Machine-learning estimates, not calculations

Formula  Space group  Case  Functional  Result
alpha-quartz SiO2  P3221  P on Si's site next to Se on O's site  surrogate DFT-HSE06  binding energy of the complex (positive if bound) for P_Si[+] + Se_O[0] ⇌ (P_Si-Se_O)[+] 0.36 eV
θ-Al₂O₃  C2/m, monoclinic  iron substituting for aluminum paired with an aluminum vacancy  estimated DFT-HSE06  binding energy of the complex (positive if bound) for Fe_Al[+] + V_Al[+] ⇌ (Fe_Al-V_Al)[2+] -0.27 eV
baddeleyite (ZrO₂)  -  silver substituting for zirconium paired with indium substituting for zirconium  surrogate DFT-HSE06  binding energy of the complex (positive if bound) for neutral defects 0.85 eV
wurtzite GaN  P6₃mc, hexagonal  chlorine substituting for nitrogen paired with lithium substituting for gallium  ML-estimated DFT-HSE06  binding energy of the complex (positive if bound) for Cl_N[2+] + Li_Ga[2-] ⇌ (Cl_N-Li_Ga)[0] 2.93 eV
monoclinic Ga₂O₃  -  carbon substituting for gallium paired with sulfur substituting for oxygen  ML-predicted DFT-HSE06  binding energy of the complex (positive if bound) for E_F at midgap 1.08 eV
zinc-blende GaAs  F4̄3m, cubic  sulfur substituting for arsenic paired with manganese in an interstitial position  ML-DFT-HSE06  binding energy of the complex (positive if bound) for S_As[+] + Mnᵢ[+] ⇌ (S_As-Mnᵢ)[2+] -0.23 eV
diamond cubic Si  Fd3̄m, cubic  lithium on a lattice site paired with scandium on a lattice site  estimated DFT-HSE06  binding energy of the complex (positive if bound) for Li_Si[0] + Sc_Si[0] ⇌ (Li_Si-Sc_Si)[0] 1.94 eV
4H-SiC  -  nitrogen substituting for silicon paired with scandium substituting for silicon  estimated DFT-HSE06  binding energy of the complex (positive if bound) for N_Si[+] + Sc_Si[-] ⇌ (N_Si-Sc_Si)[0] 1.09 eV
hexagonal La2O3  P-3m1  F on O's site next to Ta on La's site  ML-DFT-HSE06  binding energy of the complex (positive if bound) for F_O[-] + Ta_La[2-] ⇌ (F_O-Ta_La)[3-] 0.45 eV
cubic Y₂O₃  -  chlorine substituting for oxygen paired with chlorine in an interstitial position  ML-estimated DFT-HSE06  binding energy of the complex (positive if bound) for Cl_O[+] + Clᵢ[0] ⇌ (Cl_O-Clᵢ)[+] 0.44 eV
CuAu-I ordered GaInAs₂  -  tellurium substituting for arsenic paired with beryllium in an interstitial position, atomically ordered alloy  surrogate DFT-HSE06  binding energy of the complex (positive if bound) for Te_As[+] + Beᵢ[2+] + 2 e⁻ ⇌ (Te_As-Beᵢ)[+] -0.31 eV
sinoite (Si₂N₂O)  -  strontium substituting for silicon paired with iron in an interstitial position  ML-DFT-HSE06  binding energy of the complex (positive if bound) for Sr_Si[-] + Feᵢ[+] ⇌ (Sr_Si-Feᵢ)[0] 2.22 eV
zinc-blende InP  F4̄3m, cubic  aluminum substituting for indium paired with carbon substituting for phosphorus  ML-predicted DFT-HSE06  binding energy of the complex (positive if bound) for Al_In[0] + C_P[-] ⇌ (Al_In-C_P)[-] -0.08 eV
cubic Sc₂O₃  -  arsenic substituting for oxygen paired with carbon substituting for oxygen  surrogate DFT-HSE06  binding energy of the complex (positive if bound) for E_F at midgap 3.28 eV
C  Fd-3m  interstitial Cl next to interstitial H  estimated DFT-HSE06  binding energy of the complex (positive if bound) for Clᵢ[0] + Hᵢ[-] ⇌ (Clᵢ-Hᵢ)[-] 1.86 eV
ferroelectric orthorhombic HfO₂  -  lutetium substituting for hafnium paired with nitrogen in an interstitial position  estimated DFT-HSE06  binding energy of the complex (positive if bound) for Lu_Hf[-] + Nᵢ[2+] ⇌ (Lu_Hf-Nᵢ)[+] 0.61 eV
wurtzite ZnO  P63mc  Ga on Zn's site next to Mg on Zn's site  ML-DFT-HSE06  binding energy of the complex (positive if bound) for E_F at the VBM -0.02 eV
h-BN  P6₃/mmc, hexagonal  iron substituting for boron paired with silicon substituting for boron  ML-estimated DFT-HSE06  binding energy of the complex (positive if bound) for neutral defects 1.67 eV
monoclinic ZrHfO₄  Pc, monoclinic  hafnium vacancy paired with copper in an interstitial position, atomically ordered alloy  ML-estimated DFT-HSE06  binding energy of the complex (positive if bound) for V_Hf[4-] + Cuᵢ[2+] ⇌ (V_Hf-Cuᵢ)[2-] 3.67 eV
monoclinic ZnGaInO₄  P2/m, monoclinic  scandium substituting for gallium paired with a gallium vacancy, atomically ordered alloy  surrogate DFT-HSE06  binding energy of the complex (positive if bound) for Sc_Ga[0] + V_Ga[3-] ⇌ (Sc_Ga-V_Ga)[3-] 0.18 eV
diamond-cubic Ge  -  nickel on a lattice site paired with tellurium on a lattice site  surrogate DFT-HSE06  binding energy of the complex (positive if bound) for Ni_Ge[2-] + Te_Ge[2+] ⇌ (Ni_Ge-Te_Ge)[0] 1.46 eV
2H-AlN  -  lithium substituting for aluminum paired with the nitrogen self-interstitial  surrogate DFT-HSE06  binding energy of the complex (positive if bound) for Li_Al[2-] + Nᵢ[0] ⇌ (Li_Al-Nᵢ)[2-] 0.86 eV
2H-WS₂  -  iron substituting for tungsten paired with nitrogen in an interstitial position  ML-DFT-HSE06  binding energy of the complex (positive if bound) for Fe_W[0] + Nᵢ[+] ⇌ (Fe_W-Nᵢ)[+] 0.5 eV
beta-Si₃N₄  P6₃/m, hexagonal  beryllium in an interstitial position paired with hydrogen in an interstitial position  ML-estimated DFT-HSE06  binding energy of the complex (positive if bound) for Beᵢ[2+] + Hᵢ[-] ⇌ (Beᵢ-Hᵢ)[+] 3.05 eV
2H-MoS₂  -  manganese in an interstitial position paired with sodium in an interstitial position  ML-predicted DFT-HSE06  binding energy of the complex (positive if bound) for Mnᵢ[0] + Naᵢ[+] ⇌ (Mnᵢ-Naᵢ)[+] 0.08 eV
zircon (ZrSiO₄)  -  zinc substituting for zirconium paired with a zirconium vacancy  surrogate DFT-HSE06  binding energy of the complex (positive if bound) for Zn_Zr[-] + V_Zr[+] ⇌ (Zn_Zr-V_Zr)[0] 1.12 eV
cubic ZnSe  -  carbon substituting for selenium paired with sodium substituting for zinc  ML-estimated DFT-HSE06  binding energy of the complex (positive if bound) for C_Se[0] + Na_Zn[-] ⇌ (C_Se-Na_Zn)[-] 0.64 eV
zinc-blende GaP  F-43m  Na on Ga's site next to interstitial F  ML-DFT-HSE06  binding energy of the complex (positive if bound) for Na_Ga[0] + Fᵢ[+] ⇌ (Na_Ga-Fᵢ)[+] 1.17 eV
2H-WSe2  P63/mmc  F on Se's site next to Re on W's site  surrogate DFT-HSE06  binding energy of the complex (positive if bound) for F_Se[0] + Re_W[0] ⇌ (F_Se-Re_W)[0] 0.61 eV
antiferrodistortive TiSrO₃  -  beryllium in an interstitial position paired with nitrogen in an interstitial position  ML-predicted DFT-HSE06  binding energy of the complex (positive if bound) for neutral defects 1.58 eV
zircon-type HfSiO₄  -  carbon substituting for oxygen paired with germanium substituting for hafnium  ML-predicted DFT-HSE06  binding energy of the complex (positive if bound) for C_O[2-] + Ge_Hf[2-] ⇌ (C_O-Ge_Hf)[4-] -0.98 eV